Calculated results with some random noise added

The +2 state of mobile interstitial Be in GeO2 (space group P3121) (α-quartz) was studied in approximate r2SCAN, where its diffusion barrier (along [0 0 1]) equals 0.99 eV.
Within approximate HSE06, Si_In with a neighbouring V_In with charge -2 in InP (zinc-blende) is found to have a migration barrier (in all three dimensions) of 3.07 eV.